crystal  symmetry  theory  result
monoclinic Fe3PtP4  Pm  ML-r²SCAN  worst-axis ρ0λ 57 ×10⁻¹⁶ Ω m²
monoclinic Tl2Ta3Br9  C2/m  ML-r²SCAN+rVV10  predicted change in band gap per unit volumetric strain 1.05 eV
tetragonal CaYAgGe  P4/nmm  ML-r²SCAN  ρ0λ along the best axis 23.2 ×10⁻¹⁶ Ω m²
Mn2PtAuZn4  Amm2  ML-r²SCAN  mean ε2 over 800–2500 nm (interband only, no Drude term) 34.5
interface of Ga0.75Al0.25As with Ga0.8125In0.1875As on GaAs(110)  -  ML-HSE06 with spin–orbit coupling  predicted energy gap of In0.1875Ga0.8125As 1.05 eV
R-3c Ni3C (01-12)/Pnma TiSi (001) junction  -  ML-r²SCAN+rVV10  contact potential difference 0.64 eV
GaCrS3  Cmc21  ML-r²SCAN+rVV10  elastic constant C44 14.9 GPa
Sr4Au2N  I4/mmm  ML-r²SCAN  imaginary dielectric function ε2 (interband only) at 0.5 eV 26.3